crystal, symmetry, functional, result
Cs2MgCdBr6, P-3m1, ML-r2SCAN+rVV10 shifted to the HSE06 gap, direct absorption at 589 nm 0 per μm
MgPt3Ag4, P4/mmm, ML-DFT-r2SCAN, rms Fermi velocity 9 ×10⁵ m/s
C11H12F2P2OSe, P-1, ML-r2SCAN + SOC, valence spin splitting 0.0 meV
WLa2S, C2/m, ML-DFT-r2SCAN, unscreened plasma energy of free electrons 2.2 eV